| Crystal | Space group | System | Method | Remark | Result |
|---|---|---|---|---|---|
| ScGa<sub>3</sub>N<sub>4</sub> (scandium gallium nitride) | Cm | one gallium and one scandium atom with their lattice sites swapped, charge: 0 | ML-r2SCAN | - | energy cost of swapping two nearby atoms -0.62 eV |
| amorphous Al51Ta32Si17 oxide | - | - | an ML model of a learned potential | - | density (d) 4.45 g/cm3 |
| RbAgH<sub>2</sub> (rubidium silver hydride) | I-42d | - | ML-HSE06 | - | predicted bandgap 3.24 eV |
| glassy Si<sub>0.8</sub>Sc<sub>0.2</sub>O<sub>0.67</sub>N<sub>0.82</sub> | - | - | ML-r2SCAN with HSE06's shift | a learned potential made the glass; this method failed a lab check | predicted optical band gap E<sub>g</sub> from the Tauc plot 4.41 eV |